Properties predicted by machine learning for known or invented materials

| crystal | space group | theory | Q_LSP (−ε′/ε″) at 633 nm |
|---|---|---|---|
| Mg4Zr3Ga7Au | Cm | ML-r²SCAN | 0.01 |
| La2GaAu2 | P4/mbm | ML-r²SCAN | 0.39 |